monoclinic barium chromium oxide (Ba3Cr2O8) in Cc, No. 9
functional: ML-r2SCAN+U
hole effective mass: 10.5 m_0